Task: estimate the ML-DFT-r2SCAN result for Y3In3Ni4Rh2 [P422].
Answer: predicted band gap 0.00 eV

Task: estimate the ML-SCAN result for Sr2LaPbGeP3S12 [P1].
Answer: predicted band gap 2.67 eV

Task: estimate the ML-DFT-r2SCAN result for Zn3MgCsAs2P [Pmm2].
Answer: predicted band gap 0.88 eV

Q: What does ML-DFT-r2SCAN give for Sc5MgZn3 intermetallic [P63/mcm]?
A: The predicted band gap is 0.00 eV.